Compound, Symmetry, Method, Static permittivity
GaMoO4, C2/m, ML-r2SCAN+U and HSE06, 25
La2Mo2O9 (LAMOX), P21/c, ML-r2SCAN+U, 21
GaPSeS3, P1, ML-r²SCAN, 8
Be2Bi2O2Se3, C2/m, ML-r²SCAN, 44
Y4Zr3O12, P-1, ML-r²SCAN, 18
K3Ta2AsS11, Cc, ML-HSEsol, 9
MgZrO3 (magnesium zirconate), Pnma, ML-r2SCANh, 33
Cs6FeSe12S3, Cc, ML-r²SCAN, 8
Cs3Ga2Br9, P63/mmc, ML-r²SCAN, 7
InSeI (indium selenoiodide), I41/a, ML-HSE06, 8
NaPTeO5, P-1, ML-r²SCAN, 12
ZnMnF4, I41md, ML-r2SCAN+U and HSE06, 8
BiMo2O5F4, P-1, ML-r2SCAN+U and HSE06, 23
Li3CoO2, Pnma, ML-r2SCAN and HSE06, 10
CsHfNbO5, Cmc21, ML-r²SCAN, 20
K4GeO3(NH2)2, P21/c, ML-r2SCAN and HSE06, 7
AuSO4 (gold(II) sulfate), Pbca, ML-r2SCAN and r2SCAN+rVV10, 6.0
C10H8Br2SbN2, Pban, ML-r2SCAN+rVV10 and HSE06, 5.9
AlZn2Si3PSe8, I-4, ML-r2SCAN and r2SCAN+rVV10, 9
Ga2Ge3Au2S7, P-1, ML-r2SCAN and r2SCAN+rVV10, 12
HfFeIrAl, F-43m, ML-r²SCAN, 45
Ba2DyIn2ClO6, P1, ML-r²SCAN, 19
Tl2Po3O7, P-1, ML-r2SCANh, 29
LiLa3Ti2O9, P21/c, ML-r2SCANh, 43